Machine-learning estimates, not calculations

Compound  Functional  Remark  W_sep [J/m^2]
monoclinic Ni₃Sn₄(001) on tetragonal Cu₂ZnSiTe₄(001)  surrogate r2SCAN+rVV10  this method failed a lab check: work of separation  0.98
hexagonal LaCu₂(101̄1) on cubic BaSnO₃(100)  surrogate r2SCAN+rVV10  this method failed a lab check: work of separation  2.87
Ta(110) on La2SiO5(100) (X1 oxyorthosilicate structure)  surrogate r2SCAN+rVV10  this method failed a lab check: a work of adhesion's change between two substrates  1.53
Pb(111) on a tungsten carbide-structured MoC(101̄1) substrate  surrogate r2SCAN+rVV10  this method has passed no lab check, and failed one on pairs that react  1.84
orthorhombic CrB₄(001) on orthorhombic Ta₃N₅(001)  surrogate r2SCAN+rVV10  this method failed a lab check: work of separation  2.29
Cmcm NiB(010) on P21/c XeF3(11-1)  surrogate r2SCAN+rVV10  this method failed a lab check: work of separation  2.8
P6422 TaSi2(0001) on P4/mmm MnPt(101)  surrogate r2SCAN+rVV10  -  3.84
Sc(0001) on a rock salt-structured NaF(110) substrate  surrogate r2SCAN+rVV10  this method failed a lab check: a work of adhesion's change between two substrates  0.99
Pm-3m FeNi3(100) on Pm-3m TbZn(100)  surrogate r2SCAN+rVV10  -  4.35
Ag(111) on a fluorite-structured NiSi₂(110) substrate  surrogate r2SCAN+rVV10  this method has passed no lab check, and failed one on pairs that react  2.07
P6222 NbGe2(0001) on Fd-3m ScNi2(111)  surrogate r2SCAN+rVV10  -  4.31
cubic LaS(100) on hexagonal Pt₂Si₃(101̄0)  surrogate r2SCAN+rVV10  -  1.72
cubic ScRh₃(110) on tetragonal CaZnF₄(001)  surrogate r2SCAN+rVV10  this method failed a lab check: work of separation  1.3
tetragonal TaNi₂(112) on orthorhombic Nb₃B₄(001)  surrogate r2SCAN+rVV10  -  5.63
cubic GaAs(111)B on orthorhombic BaCl₂(001)  surrogate r2SCAN+rVV10  -  0.44
cubic ScS(100) on tetragonal IrO₂(110)  surrogate r2SCAN+rVV10  -  3.83
orthorhombic Ni₂Si(001) on cubic SrHg(111)  surrogate r2SCAN+rVV10  -  2.26
hexagonal Ti(0001) on cubic Co₂FeAl(110)  surrogate r2SCAN+rVV10  -  4.88
hexagonal Mg(0001) on monoclinic V₂O₅(001)  surrogate r2SCAN+rVV10  this method failed a lab check: work of separation  3.16
tetragonal TiGa₃(001) on hexagonal TaSi₂(101̄0)  surrogate r2SCAN+rVV10  -  3.21
cubic V₃Si(110) on cubic BeTe(110)  surrogate r2SCAN+rVV10  this method failed a lab check: work of separation  2.3
F-43m GaP(100) on P-4m2 Si3Ge(112) [diamond structure (110)]  surrogate r2SCAN+rVV10  -  2.31
P63/mmc Re(0001) on Fm-3m CaO(100)  surrogate r2SCAN+rVV10  this method failed a lab check: work of separation  1.15
Pmn21 Cu2CdSiS4(010) on Pnma CuSbS2(001)  surrogate r2SCAN+rVV10  -  0.76
cubic Ti₃AlC(100) on hexagonal LiPd(0001)  surrogate r2SCAN+rVV10  -  3.59
orthorhombic Zr₃AlN(001) on tetragonal Ta₅Si₃(211)  surrogate r2SCAN+rVV10  -  3.47
cubic PtAl(110) on cubic MgCu₂(100)  surrogate r2SCAN+rVV10  -  2.91
cubic TmIn₃(111) on tetragonal CuAl₂(110)  surrogate r2SCAN+rVV10  -  1.89
cubic ScNi₂(111) on TiSi₂(001) [Fddd]  surrogate r2SCAN+rVV10  -  4.99
orthorhombic Sr₂Sn(100) on cubic BeSe(110)  surrogate r2SCAN+rVV10  -  0.64
Pm-3m LaZn(100) on P6/mmm ScB2(0001)  surrogate r2SCAN+rVV10  -  4.48
cubic Au(111) on orthorhombic LaBO₃(011)  surrogate r2SCAN+rVV10  this method failed a lab check: work of separation  0.61